Surrogate-model predictions

## zinc-blende ZnTe, -1 state of interstitial Sb atoms
estimated HSE06 results
migration barrier: 0.79 eV

## monoclinic HfO2 (P21/c), Si at a site normally held by O and Sc substituting for Hf side by side
ML-estimated HSE06 results
binding energy (positive if they attract) (Sc_Hf(-1) + Si_O(-1) → Sc_Hf–Si_O(-2)): 0.01 eV

## rutile SnO2, C on O's site next to Mg on Sn's site
surrogate HSE06 results
binding energy with the Fermi level at mid-gap: 4.85 eV

## cubic Y2O3, complex of the oxygen vacancy and an extra, interstitial potassium atom
ML-predicted HSE06 results
remark: shallow levels aren't counted
(+3/+2) level measured from the valence band maximum: 2.84 eV

## diamond (C), complex formed by vanadium in an interstitial position and a substitutional O impurity
ML-estimated DFT-HSE06 results
remark: shallow levels aren't counted
acceptor level (0/-1) above E_v: 3.86 eV

## β-Ga2O3, nearest-neighbor pair of substitutional Nb on the Ga sublattice and a C atom occupying an O site
ML-HSE06 results
binding energy of the pair in charge state 0: 1.51 eV

## zinc-blende AlAs (F-43m), first-neighbour pair formed by Ta on the Al sublattice and the Mn_Al substitutional defect
surrogate HSE06 results
binding energy (attraction positive) for Mn_Al(-1) + Ta_Al(+2) → Mn_Al–Ta_Al(+1): 0.8 eV

## litharge-type SnO, Ga_Sn-Nb_Sn complex
ML-HSE06 results
binding energy (positive if they attract) (Fermi level at the conduction band's bottom): 0.3 eV

## wurtzite GaN, hafnium substituting for gallium paired with a nitrogen interstitial
estimated HSE06 results
energy lowering upon pairing, Hf_Ga(+1) + N_i(-1) → Hf_Ga–N_i(0): 1.47 eV

## α-quartz SiO2, first-neighbour pair formed by the Be interstitial and Al on the Si sublattice
estimated HSE06 results
equilibrium binding energy at mid-gap: 2.89 eV

## In2O3 (Ia-3), +4 state of Cr(i), bixbyite
ML-predicted r2SCAN results
rate-limiting migration barrier: 1.54 eV

## hexagonal La2O3, O interstitial beside interstitial Na
ML-HSE06 results
remark: shallow levels aren't counted
E(+1/-1) − E_VBM: 2 eV

## zincite (ZnO), complex of Hf substituting for Zn and the Y-on-Zn substitution at nearest-neighbour separation
ML-predicted HSE06 results
binding energy (positive if they attract) (Hf_Zn(+2) + Y_Zn(+1) → Hf_Zn–Y_Zn(+3)): -0.83 eV

## quartz-type GeO2, B on the Ge sublattice as a nearest neighbour of Y occupying one Ge site
surrogate HSE06 results
charge-conserving binding energy for B_Ge(0) + Y_Ge(0) → B_Ge–Y_Ge(0): 1.75 eV

## monoclinic ZrO2, Cl occupying one O site with Zn substituting for Zr as its nearest neighbour
surrogate HSE06 results
remark: shallow levels aren't counted
(+4/+3) level measured from the valence band maximum: 0.34 eV

## zinc-blende InP, O occupying one P site with the V_In defect as its nearest neighbour
ML-estimated HSE06 results
binding energy (positive if they attract) (O_P(+1) + v_In(-3) → O_P–v_In(-2)): 1.96 eV